* ZrSiTe/ML ZrS3 contact: ML-r²SCAN+rVV10 unrelaxed W_sep 0.28 J/m2